Surrogate-model predictions

With ML-estimated DFT-HSE06, we obtain for a pair made of Sb incorporated on the Hf sublattice and B incorporated on the Si sublattice in HfSiO$_{4}$ (No. 141) a binding energy of the complex for neutral pair from neutral constituents (energy released on pairing) of 4.16 eV.

With surrogate DFT-HSE06, we obtain for a pair made of W incorporated on the Si sublattice and P incorporated on the Si sublattice in 4H-SiC (remark: shallow levels aren't counted) a (0/−1) defect level above the top of the valence band of 3.1 eV.

Calculations on a pair made of Zn incorporated on the Si sublattice and S incorporated on the O sublattice in sinoite (Si$_{2}$N$_{2}$O) with ML-predicted DFT-HSE06 yield a binding energy of the complex for neutral pair from neutral constituents (energy released on pairing) of 2.67 eV.

With ML-estimated DFT-HSE06, we obtain for a pair made of the Cd self-interstitial and B incorporated on the Cd sublattice in zinc blende CdTe (remark: shallow levels aren't counted) a (+3/+1) defect level above the top of the valence band of 0.94 eV.

Calculations on Sn$_{i}$ migration in zinc blende ZnS (net charge +4) with ML-DFT-HSE06 yield a migration barrier of 1.94 eV.

Calculations on a pair made of Ca incorporated on the Al sublattice and Br incorporated on the O sublattice in sapphire (Al$_{2}$O$_{3}$) with estimated DFT-HSE06 yield a binding energy of the complex for E$_{F}$ = E$_{v}$ + E$_{g}$/2 (energy released on pairing) of 0.91 eV.

Calculations on a pair made of interstitial N and Sn incorporated on the Mg sublattice in rock salt MgO with estimated DFT-HSE06 yield a binding energy of the complex for p-type limit, E$_{F}$ = E$_{v}$ (energy released on pairing) of -2 eV.

Calculations on W$_{i}$ migration in rutile GeO$_{2}$ (net charge 0) with ML-estimated DFT-r2SCAN yield a migration barrier of 1.77 eV.